Rough figures, taken from calculations and perturbed at random

4H-SiC in P63mc, nearest-neighbor pair of an O atom at an interstitial site and As on the Si site
functional: approximate HSE06
binding energy (positive if they attract) (Fermi level at mid-gap): -0.06 eV

monoclinic HfO2 in P21/c, nearest-neighbour pair of C substituting for O and Sr on the Hf sublattice
functional: approximate HSE06
remark: C_O–Sr_Hf(+4) may not be converged
charge transition level (+4/+2) below the conduction band minimum: 3.38 eV

wurtzite GaN, Be on Ga's site next to O on N's site
functional: approximate HSE06
reaction energy gain for Be_Ga(-1) + O_N(+1) → Be_Ga–O_N(0): 0.83 eV